# ML estimates for real and hypothetical materials

[ML-r2SCAN] MnNi3Ga2 in P-3m1: product of resistivity and electron mean free path along the least favourable axis = 13.4 ×10⁻¹⁶ Ω m²
[ML-r2SCAN] AgBSe2 in I-42d: max. energy harvesting FoM = 2.42 GPa
[ML-r2SCAN+U shifted to the HSE06 gap] SrNi(SeO3)2 in Pnma: n_c(589 nm) = 1.88
[ML-r2SCAN] In2CoRh in P4/mmm: wavelength of the dip in R(λ) = 484 nm